double-layer YTe₂Se; ML-r2SCAN+rVV10 (remark: this method failed a lab check); work of separation 0.387 J/m²
As₂TeS₂ (1 0 2) surface (P2₁); ML-r²SCAN; surface energy 0.17 J/m2
Ba₃AsN (C2/m); ML-r2SCAN+rVV10; mean electron effective mass 0.60 m_e
Ga₃As₂PSe₃S₆O₃ (P1); ML-r2SCAN+rVV10; formation energy -0.77 eV/atom
ScCo deposited on CdZnTe₂ (110); ML-r2SCAN with HSE06 band edges (remark: this method failed a lab check); electron barrier 0.26 eV
amorphous Hf46Mg31Ta15Al8 oxide; ML-r2SCAN+rVV10 (remark: a learned potential made the glass); formation energy -3.39 eV/atom
RbMgNpCuF11 (C2/c); ML-r²SCAN; mean electron effective mass 17.1 m_e
C2H6ZnO6 (P21/c); ML-HSE; estimated band gap 6.84 eV
N₀.₄La₀.₂₈Al₀.₁₇Ir₀.₁₅ glass; ML-r²SCAN (remark: a learned potential made the glass; the modulus is about 15% above a fully relaxed glass's); Young's modulus 83 GPa
HfAl3InGa5Ir6 (Fmmm); ML-r²SCAN; shear modulus 82 GPa
CaO (100) on BaHCl (001); ML-r2SCAN+rVV10 with HSE06 band edges; valence offset (film less substrate) 0.88 eV
CaNiS₂O₈ (P2₁), temperature: 300 K; ML-r2SCAN+U; isotopically pure lattice thermal conductivity 1.70 W/(m K)
BaLaBi2S6 (P21/c), (100) surface, from the bulk band edges; ML-r2SCAN+rVV10; ionization energy 4.93 eV
VPt deposited on InP (110); ML-r2SCAN with HSE06 band edges (remark: this method failed a lab check); electron barrier 0.36 eV
Cd₀.₂₅Mg₀.₇₅S/Si₀.₀₃₁₂₅Ge₀.₉₆₈₇₅ interface, coherently strained to (110)-oriented GaAs; ML-HSE06 + SOC (remark: this method failed a lab check); electron barrier from the first layer into the second -0.18 eV
LiZnN (110) on DyNiSb (110); ML-r2SCAN+rVV10 with HSE06 band edges (remark: 4f levels left out); valence offset (film less substrate) -1.26 eV
Hg₀.₅Cd₀.₅Se₀.₆₈₇₅Te₀.₃₁₂₅/MgS₀.₄₃₇₅Te₀.₅₆₂₅ interface, coherently strained to (110)-oriented InAs₀.₉₃₇₅Sb₀.₀₆₂₅; ML-HSE06 + SOC (remark: this method failed a lab check); hole barrier from the first layer into the second 0.72 eV
Ti₂SbAsTe₂ (Pmmn); ML-r²SCAN; bulk modulus 80 GPa
Cu (111)/ZnAs (100) interface; ML-r2SCAN+rVV10 with HSE06 band edges (remark: this method failed a lab check); electron barrier 0.83 eV
wolfram (W) (Im3̄m), isolated Bi solute atom; ML-r²SCAN; heat of solution from its element 3.99 eV
Rh₂NbPaSr₄O₁₂ (Fm3̄m), antisite rhodium on the niobium sublattice, optimal growth conditions for forming the defect; ML-r2SCAN with HSE06 band edges (remark: further charges may be stable); formation energy with Fermi level in mid gap -0.77 eV
Be₂YbGe₂ (2 0 1) surface (P4/nmm); ML-r²SCAN; work function 3.97 eV
In₂AuAg₂Pd₂ (1 0 0) surface (C2/m); ML-r²SCAN; work function 4.38 eV
SiIn8O8 (Fm-3m), at 300 K; ML-r²SCAN; isotopically pure lattice thermal conductivity 4.8 W/(m K)